{"formula": "amorphous Ge31Ga36Se33", "xc": "ML-r2SCAN+rVV10", "remark": "a learned potential made the glass", "mass density (ρ) [g/cm^3]": 5.04}
{"formula": "amorphous Fe0.75B0.18Si0.07 alloy", "xc": "ML-r²SCAN", "remark": "a learned potential made the glass", "mass density (ρ) [g/cm^3]": 7.13}
{"formula": "a-Al0.46La0.34P0.2Ox", "xc": "ML-r2SCAN+rVV10", "remark": "a learned potential made the glass", "mass density (ρ) [g/cm^3]": 4.28}
{"formula": "amorphous Si64Ca36 oxynitride with 53% N", "xc": "ML-r2SCAN+rVV10", "remark": "a learned potential made the glass", "mass density (ρ) [g/cm^3]": 2.89}
{"formula": "a-In0.64Se0.36", "xc": "ML-r2SCAN+rVV10", "remark": "a learned potential made the glass", "mass density (ρ) [g/cm^3]": 6.03}
{"formula": "amorphous Fe0.45W0.29B0.26 alloy", "xc": "ML-r²SCAN", "remark": "a learned potential made the glass", "mass density (ρ) [g/cm^3]": 11.85}
{"formula": "amorphous W0.51Ti0.49 alloy", "xc": "ML-r²SCAN", "remark": "a learned potential made the glass", "mass density (ρ) [g/cm^3]": 11.72}
{"formula": "amorphous Ti0.47Cu0.43Ir0.07Al0.03 alloy", "xc": "ML-r²SCAN", "remark": "a learned potential made the glass", "mass density (ρ) [g/cm^3]": 7.33}
{"formula": "a-YLaOx (Y:La = 57:43)", "xc": "ML-r2SCAN+rVV10", "remark": "a learned potential made the glass", "mass density (ρ) [g/cm^3]": 5.58}
{"formula": "a-Ti0.32Ge0.3Mg0.19Ta0.19Ox", "xc": "ML-r2SCAN+rVV10", "remark": "a learned potential made the glass", "mass density (ρ) [g/cm^3]": 4.89}
{"formula": "a-Ti0.55Nb0.25Ge0.2Ox", "xc": "ML-r2SCAN+rVV10", "remark": "a learned potential made the glass", "mass density (ρ) [g/cm^3]": 4.10}
{"formula": "amorphous aluminum hafnium oxynitride (Al0.67Hf0.33O1.295N0.247)", "xc": "ML-r2SCAN+rVV10", "remark": "a learned potential made the glass", "mass density (ρ) [g/cm^3]": 5.78}
{"formula": "amorphous Zn13As5Se82", "xc": "ML-r2SCAN+rVV10", "remark": "a learned potential made the glass", "mass density (ρ) [g/cm^3]": 4.40}
{"formula": "a-Si0.51Al0.43K0.06Ox", "xc": "ML-r2SCAN+rVV10", "remark": "a learned potential made the glass", "mass density (ρ) [g/cm^3]": 2.45}
{"formula": "a-Zr0.42Mg0.35Si0.13Hf0.1Ox", "xc": "ML-r2SCAN+rVV10", "remark": "a learned potential made the glass", "mass density (ρ) [g/cm^3]": 4.91}
{"formula": "a-Te0.46Se0.37Ta0.17", "xc": "ML-r2SCAN+rVV10", "remark": "a learned potential made the glass", "mass density (ρ) [g/cm^3]": 5.87}
{"formula": "amorphous Ge20Sb8Se61Te11", "xc": "ML-r2SCAN+rVV10", "remark": "a learned potential made the glass", "mass density (ρ) [g/cm^3]": 4.55}
{"formula": "a-As0.38Si0.31Se0.31", "xc": "ML-r2SCAN+rVV10", "remark": "a learned potential made the glass", "mass density (ρ) [g/cm^3]": 3.71}
{"formula": "a-Zn0.58Si0.23Sn0.19Ox", "xc": "ML-r2SCAN+rVV10", "remark": "a learned potential made the glass", "mass density (ρ) [g/cm^3]": 5.00}
{"formula": "a-In0.74Al0.14Sn0.09Ga0.03Ox", "xc": "ML-r2SCAN+rVV10", "remark": "a learned potential made the glass", "mass density (ρ) [g/cm^3]": 6.40}
{"formula": "amorphous Pt oxynitride with 60% N", "xc": "ML-r2SCAN+rVV10", "remark": "a learned potential made the glass", "mass density (ρ) [g/cm^3]": 9.56}
{"formula": "amorphous Si19Ge16Se58S7", "xc": "ML-r2SCAN+rVV10", "remark": "a learned potential made the glass", "mass density (ρ) [g/cm^3]": 3.52}
{"formula": "amorphous Fe0.7Si0.22P0.08 alloy", "xc": "ML-r²SCAN", "remark": "a learned potential made the glass", "mass density (ρ) [g/cm^3]": 6.75}
{"formula": "amorphous tungsten hafnium oxynitride (W0.67Hf0.33O1.78N0.593)", "xc": "ML-r2SCAN+rVV10", "remark": "a learned potential made the glass", "mass density (ρ) [g/cm^3]": 7.60}
{"formula": "a-Ge0.52Te0.41Se0.07", "xc": "ML-r2SCAN+rVV10", "remark": "a learned potential made the glass", "mass density (ρ) [g/cm^3]": 5.43}
{"formula": "amorphous Ta0.85Co0.1Ir0.05 alloy", "xc": "ML-r²SCAN", "remark": "a learned potential made the glass", "mass density (ρ) [g/cm^3]": 15.89}
{"formula": "a-Te0.42Se0.26Zn0.16Si0.16", "xc": "ML-r2SCAN+rVV10", "remark": "a learned potential made the glass", "mass density (ρ) [g/cm^3]": 4.54}
{"formula": "a-As0.5Ge0.45S0.05", "xc": "ML-r2SCAN+rVV10", "remark": "a learned potential made the glass", "mass density (ρ) [g/cm^3]": 4.95}
{"formula": "amorphous Zn51Ta36In9Li4 oxide", "xc": "ML-r2SCAN+rVV10", "remark": "a learned potential made the glass", "mass density (ρ) [g/cm^3]": 6.92}
{"formula": "a-Ge0.86In0.14Ox", "xc": "ML-r2SCAN+rVV10", "remark": "a learned potential made the glass", "mass density (ρ) [g/cm^3]": 4.14}
{"formula": "amorphous Al0.76B0.18Co0.06 alloy", "xc": "ML-r²SCAN", "remark": "a learned potential made the glass", "mass density (ρ) [g/cm^3]": 3.47}
{"formula": "a-As0.29Sb0.25S0.24Se0.22", "xc": "ML-r2SCAN+rVV10", "remark": "a learned potential made the glass", "mass density (ρ) [g/cm^3]": 4.53}